1. Ca5Sm2Rh intermetallic (space group C2/m, no. 12), (1 0 1) slab: an ML model of the study of adsorption in HSE06+D4 (starting from r2SCAN's structures) adsorption energy E_ads of CO calculated using HSE06 with the D4 dispersion correction -2.33 eV